ML-r2SCAN+U gives Ni3Cu3Ti8Ca2O24 [R32] (at T = 300 K) a tunnelling percent of conductivity of 31.2.
ML-r2SCAN meta-GGA predicts that ThRb2As2 [P-3m1] (at 300 K) has a tunnelling percent of conductivity of 4.7.
ML-r2SCAN meta-GGA gives Be2Na3AsO6 [P2_12_12] (at T = 300 K) a tunnelling percent of conductivity of 28.2.
ML-r2SCAN+U gives ZrMnBa2O6 [Fm-3m] (at T = 300 K) a tunnelling percent of conductivity of 4.0.
ML-r2SCAN+U predicts that ordered Si1.5Ge1.5FeO6 [Ia-3d] (at T = 300 K) has a tunnelling percent of conductivity of 35.5.
ML-r2SCAN+U predicts that CeOF [P4/nmm] (at 300 K) has a tunnelling percent of conductivity of 4.4.
ML-r2SCAN meta-GGA gives Al2CaC2 [I4/mmm] (at T = 300 K) a tunnelling percent of conductivity of 1.3.
ML-r2SCAN meta-GGA predicts that Zr11CeO24 [P1] (at T = 300 K) has a tunnelling percent of conductivity of 18.2.